Estimates, from a fitted model

YTiAu (P4/nmm, no. 129) | ML-estimated in-plane lattice constant | 4.882 Å

R-3 KAuCl6 | ML-estimated in-plane lattice constant | 8.38 Å